Task: estimate the ML-r2SCAN+rVV10 result for cubic CuCl(110)/trigonal SiO2(01-11) (remark: this method failed a lab check).
Answer: work per unit area to separate the interface into two free surfaces 0.74 J/m²

Task: estimate the ML-r2SCAN+rVV10 result for tetragonal Sn(100)/orthorhombic Bi2O2S(110) (remark: this method failed a lab check).
Answer: work per unit area to separate the interface into two free surfaces 0.52 J/m²

Task: estimate the ML-r2SCAN+rVV10 result for bct In(001)/cubic BaS(100) (remark: this method failed a lab check).
Answer: work per unit area to separate the interface into two free surfaces 0.53 J/m²

Task: estimate the ML-r2SCAN+rVV10 result for tetragonal CuAu(101)/cubic BP(110) (remark: this method failed a lab check).
Answer: work per unit area to separate the interface into two free surfaces 2.05 J/m²

Task: estimate the ML-r2SCAN+rVV10 result for fcc Cu(111)/orthorhombic LaScO3(100) (remark: this method failed a lab check).
Answer: work per unit area to separate the interface into two free surfaces 1.21 J/m²

Task: estimate the ML-r2SCAN+rVV10 result for W5Si3-type V5Si3(100)/orthorhombic Si2CN4(100) (remark: this method failed a lab check).
Answer: work per unit area to separate the interface into two free surfaces 2.45 J/m²

Task: estimate the ML-r2SCAN+rVV10 result for L12 Ni3Si(110)/hexagonal Co(0001) (remark: this method failed a lab check).
Answer: work per unit area to separate the interface into two free surfaces 4.48 J/m²

Q: What does ML-r2SCAN+rVV10 give for cubic ZnSe(100)/cubic PbTiO3(100) (remark: this method failed a lab check)?
A: The work per unit area to separate the interface into two free surfaces is 1.00 J/m².

Task: estimate the ML-r2SCAN+rVV10 result for Pm-3m CoGa(110) on P-4m2 HgCdTe2(100) [zincblende (110)] (remark: this method failed a lab check).
Answer: work per unit area to separate the interface into two free surfaces 1.23 J/m²

Task: estimate the ML-r2SCAN+rVV10 result for body-centered cubic Na(110)/rhombohedral Al2O3(01-12) (remark: this method failed a lab check).
Answer: work per unit area to separate the interface into two free surfaces 0.66 J/m²

Task: estimate the ML-r2SCAN+rVV10 result for Pm-3m ScF3(110) on F-43m GaAs(100) (remark: this method failed a lab check).
Answer: work per unit area to separate the interface into two free surfaces 0.69 J/m²

Q: What does ML-r2SCAN+rVV10 give for rhombohedral RbTmO2(0001)/cubic C(100) (remark: this method failed a lab check)?
A: The work per unit area to separate the interface into two free surfaces is 0.54 J/m².